Properties predicted by machine learning.

compound	space group	functional	result
Hf5CuSb3	P63/mcm	ML-r²SCAN+rVV10	plasma frequency 3.05 eV
MgAl<sub>9</sub>Fe<sub>6</sub>Co<sub>18</sub>Ni<sub>2</sub>	No. 121	ML-r²SCAN, from the Fermi surface	mean plasma energy ħω_p 4.89 eV
YRhBi	No. 216	ML-r²SCAN	plasma frequency 4.32 eV
Ba<sub>2</sub>Sr<sub>2</sub>Au	No. 123	ML-r²SCAN	plasma frequency 2.40 eV
NaMo<sub>2</sub>O<sub>6</sub>	No. 15	ML-r²SCAN+rVV10, from the Fermi surface	mean plasma energy ħω_p 2.00 eV
CrRu5Pt6	Immm	ML-r²SCAN	plasma frequency 4.45 eV
ordered Zn<sub>7</sub>Ga<sub>0.5</sub>Al<sub>0.5</sub>	No. 123	ML-r²SCAN	plasma frequency 9.71 eV
Sc<sub>15</sub>Ta<sub>2</sub>VSnC<sub>2</sub>S<sub>20</sub>	No. 166	ML-r²SCAN	plasma frequency 1.71 eV
Zr<sub>2</sub>Ag<sub>3</sub>In<sub>3</sub>	No. 47	ML-r²SCAN	plasma frequency 4.12 eV
Ca<sub>6</sub>Ga<sub>5</sub>Al	No. 65	ML-r²SCAN	plasma frequency 5.86 eV
Sc<sub>3</sub>Rh<sub>4</sub>P<sub>4</sub>	No. 71	ML-r²SCAN	plasma frequency 2.83 eV
Co<sub>4</sub>NiCd<sub>5</sub>	No. 123	ML-r²SCAN	plasma frequency 4.86 eV
Gd6Br2IS3	C2/m	ML-r²SCAN	plasma frequency 2.17 eV
Mn3AlAs3	I-4m2	ML-r²SCAN+rVV10	plasma frequency 1.95 eV
Sc<sub>4</sub>GaAsN<sub>2</sub>	No. 187	ML-r²SCAN	plasma frequency 3.78 eV
ScMgAgGa	No. 216	ML-r²SCAN	plasma frequency 5.37 eV
CuSb2Te	I-4m2	ML-r²SCAN	plasma frequency 6.43 eV
ZrAl<sub>7</sub>Fe<sub>7</sub>Si<sub>8</sub>Mo	No. 14	ML-r²SCAN	plasma frequency 1.43 eV
LaRuRhH<sub>2</sub>	No. 15	ML-r²SCAN	plasma frequency 3.40 eV
K<sub>6</sub>Sc<sub>3</sub>V<sub>4</sub>Ni<sub>2</sub>P<sub>6</sub>	No. 166	ML-r²SCAN	plasma frequency 1.53 eV
ordered Ta<sub>2</sub>TiAl<sub>0.75</sub>Ga<sub>0.25</sub>B<sub>4</sub>	No. 194	ML-r²SCAN	plasma frequency 2.85 eV
Sr<sub>3</sub>AlRu<sub>2</sub>O<sub>9</sub>	No. 164	ML-r²SCAN+U	plasma frequency 1.77 eV
Sc<sub>4</sub>Ni<sub>2</sub>MgAg	No. 166	ML-r²SCAN	plasma frequency 3.92 eV
Sr<sub>4</sub>Mg<sub>9</sub>Sc<sub>4</sub>In<sub>4</sub>Au	No. 8	ML-r²SCAN	plasma frequency 2.16 eV